Predictions of a model fitted to DFT (not first-principles results)

an ML model of a dielectric-dependent hybrid + SOC predicts that the Ca0.5Pb0.5Zr0.5Hf0.5O3–YScO3 heterointerface, strained to KTaO3 (001) (remark: this method failed a lab check) has an electron barrier from the first layer into the second of 1.20 eV.